However they are worded, all statements below give machine-learned estimates of the named method's results, not calculations or measurements. Some random noise has been added.

Here the interface segregation energy (referenced to the dopant inside the semiconductor, negative if the best interface site attracts it) for an extra chromium atom between lattice sites at an interface site in the ScB$_{12}$/Si(100) stack (remark: an idealized interface) is given by ML-estimated r2SCAN as -2.0 eV.
Note that the ML-estimated HSE06 binding energy (positive if they attract) (between neutral defects) for Niᵢ-Li_Si in diamond cubic Si is about 2.4 eV.
We consider Ni$_2$B(101) covered first with 4.2 atoms of fluorine per square nanometre and then with Pt(111) (remark: this method has passed no lab check, and failed one on pairs that react), for which the ML-estimated r²SCAN+rVV10 work of separation (relaxed, with the impurity staying on whichever surface gives the lower energy) is about 2.2 J/m^2.
Our ML-estimated r2SCAN estimate of the interfacial work of separation for La$_2$SiO$_5$(100) coated with Rh(111), with 5.7 atoms/nm² of nitrogen at the boundary (remark: not checked against measurements) is 0.55 J/m^2.
Note on the Sc interstitial neighboring a C-for-As substitution in GaAs: binding energy (positive if they attract) (between neutral defects) with ML-estimated HSE06 is 1.69 eV.
In ML-estimated HSE06, the pair binding energy for neutral defects (> 0 is attractive) associated with a phosphorus-on-nitrogen substitution paired with an interstitial platinum atom in gallium nitride (GaN) is 1.0 eV.
In the case of the complex formed by W on the Ge site and a vanadium interstitial in zinc-blende SiGe (F-43m, No. 216, ordered mixed crystal), the pair binding energy (neutral defects, positive = bound) from ML-estimated HSE06 is about 2.5 eV.
According to ML-estimated r²SCAN+rVV10, the impurity-modified work of separation for the Ag(111)/NiGe(111) interface with an amount of chlorine equivalent to 0.55 ML (remark: this method has passed no lab check, and failed one on pairs that react) equals 0.9 J/m^2.
When Pb(111) bonded to La$_2$SiO$_5$(100) with fluorine at 0.80 monolayer coverage in between (remark: this method failed a lab check: a work of adhesion's change between two substrates) is treated with ML-estimated r²SCAN+rVV10, the work of separation is 1.2 J/m^2.
Using ML-estimated r2SCAN, we find that the relaxed separation energy per unit area for a film of Re(0001) on Mo$_2$C(111) with boron at a coverage of 1/2 ML at the interface (remark: not checked against measurements) is 4.5 J/m^2.
Based on ML-estimated r2SCAN, the segregation energy per atom (most stable interface position minus a position inside the semiconductor) for a single oxygen interstitial sitting between the amorphous ScTaO$_4$ film and the Si(100) surface (remark: an idealized interface; a learned potential made the glass) is estimated at -1.10 eV.
We consider the B_Si substitutional defect at the interface between amorphous In$_{0.8}$Nb$_{0.2}$O$_{1.7}$ and Si(100) (remark: an idealized interface; a learned potential made the glass), for which the ML-estimated r2SCAN best-site segregation energy (interface minus semiconductor interior) is -0.93 eV.
